Surrogate-model predictions

1. hexagonal La2O3, Al_La-Ta_La pair: ML-estimated HSE06 neutral binding energy 0.33 eV
2. diamond cubic Si, complex of vanadium at an interstitial site and a substitutional antimony impurity: surrogate HSE06 binding energy (positive if they attract) (between neutral defects) 0.34 eV
3. zinc-blende AlAs, K on Al's site next to interstitial Fe: ML-predicted HSE06 binding energy (positive if they attract) (K_Al(-1) + Fe_i(+1) → K_Al–Fe_i(0)) 1.21 eV
4. α-Al2O3, Zr_Al-K_i pair: surrogate HSE06 (remark: shallow levels aren't counted) +1/0 thermodynamic level below the CBM 1.64 eV